This document contains no calculations or measurements, only machine-learned estimates of what each named method would give. Some random noise has been added.

The estimated r2SCAN functional places the interfacial work of separation for Re(0001) on rutile-type TiO2(101) with 7.0 atoms/nm² of H trapped beneath the film (remark: not checked against measurements) at 1.0 J/m².
For Au(001) deposited over H at an areal density of 5.9 nm^-2 on bixbyite-type Sc2O3(110) (remark: this method failed a lab check: a work of adhesion's change between two substrates), the interfacial work of separation (both surfaces relaxed, impurity retained by the one that binds it more strongly) at the estimated r2SCAN+rVV10 level of theory is 1.2 J/m².
Evaluating the work of separation after relaxation for the interface between Ti(0001) and VSi-ended V3Si(001) (A15 structure) containing 1.3e15 H atoms per square centimetre (remark: not checked against measurements) with estimated r2SCAN gives about 3.1 J/m².
Checked the estimated r2SCAN work of separation (relaxed, with the impurity staying on whichever surface gives the lower energy) for NiAl(110) in contact with fluorite-type ThO2(111) across an interface containing C at a coverage of 1/3 ML (remark: not checked against measurements) and got about 0.3 J/m².
System: CrB-type VB(111) covered first with 0.19 ML of Cl and then with Re(0001) (remark: not checked against measurements); functional: estimated r2SCAN; relaxed work of separation: 1.9 J/m².
